Estimates, from a fitted model

Columns: ML-estimated shear modulus [GPa]; ML-estimated highest Raman-active frequency [cm^-1]
Pd<sub>0.9</sub>Pt<sub>0.1</sub> | 53, 220
Cr<sub>6</sub>Si<sub>5</sub> (Ibam, no. 72) | 120, 480
Nb<sub>0.5</sub>V<sub>0.5</sub>C<sub>0.964</sub> (Fm-3m, no. 225) | 209, 670
Cd<sub>0.45</sub>Cu<sub>0.55</sub>O (Fm-3m, no. 225) | 41.4, 550
P<sub>2</sub>BrF<sub>15</sub> | 6.6, 1000
MnMoC | 125, 700
LaScGe | 38.2, 230
Mg<sub>2</sub>B (P6<sub>3</sub>/mmc, no. 194) | 42.9, 610
NbHfDy | 31.6, 170
Ti<sub>6</sub>AlSiN<sub>4</sub> | 127, 610
Ta2O2.97Br0.03 | 85, 740
SMo<sub>2</sub>Se<sub>3</sub> | 36.1, 430
Zr<sub>2</sub>Sn<sub>2</sub>TeN | 50.0, 440
SiTe<sub>2</sub>O<sub>6</sub> | 32.4, 930
Sr<sub>0.75</sub>Eu<sub>0.25</sub>Ni<sub>5</sub>In | 47.8, 290
Cu<sub>3</sub>Sc<sub>2</sub>Si<sub>3</sub>O<sub>12</sub> | 66, 1000